Compound	Method	Interface dipole [eV]
P4/nmm ZrSiSe(001) on Fd-3m C(100)	ML-r²SCAN+rVV10	-0.61
Al (100)/SnO2 (100) interface	ML-r²SCAN+rVV10	-1.56
Dy2O2Te (101)/CaS (100) interface, fit 2	ML-r²SCAN+rVV10	-0.81
Ag (111)/LaLuO3 (111) interface	ML-r²SCAN+rVV10	1.71
monoclinic Ga2O3 (100)/PtO2 (100) interface	ML-r²SCAN+rVV10	-1.12
GaAs (110)/LaRhO3 (110) interface	ML-r²SCAN+rVV10	1.27
LaCuO3 (10-14)/Bi2TeO6 (110) interface	ML-r²SCAN+rVV10	-0.02
TbZn (111)/InS (010) interface, fit 2	ML-r²SCAN+rVV10	-2.93
I-4 Ni3P(100) on I-4 ZnIn2Se4(100)	ML-r²SCAN+rVV10	-0.79
P63/mmc Co(10-10) on P21/c TaON(11-1)	ML-r²SCAN+rVV10	0.02
SrCaSi (100)/cubic GaN (110) interface	ML-r²SCAN+rVV10	-2.31
ScAlN2 (110) [wurtzite (10-10)]/SnO (001) interface	ML-r²SCAN+rVV10	-0.37
R-3 MgPSe3(0001) on P42/mnm GeO2(100)	ML-r²SCAN+rVV10	-0.16
fcc Co (111)/GeS (100) interface, fit 2	ML-r²SCAN+rVV10	0.98
Gd2Ti2O7 (100)/CuAlS2 (110) interface	ML-r²SCAN+rVV10	-1.57
PrBr3 (10-10)/Ba3Nb2O8 (01-12) interface	ML-r²SCAN+rVV10	1.46
Ga4GeO8 (001)/orthorhombic BaTiO3 (100) interface	ML-r²SCAN+rVV10	0.91
Li2PdO2 (001)/MgPdF6 (01-12) interface	ML-r²SCAN+rVV10	-3.61
Cr (110)/InGaO3 (11-20) interface	ML-r²SCAN+rVV10	1.21
Im-3m Mo(110) on I-43d Bi4Ge3O12(110)	ML-r²SCAN+rVV10	0.22
CaS (100)/GeS (100) interface	ML-r²SCAN+rVV10	-0.48
InN (10-10)/BiNbO4 (010) interface	ML-r²SCAN+rVV10	1.36
HfMo2 (100)/GeSe (100) interface	ML-r²SCAN+rVV10	-0.34
TaO2 (101)/ScPtSb (100) interface	ML-r²SCAN+rVV10	-0.56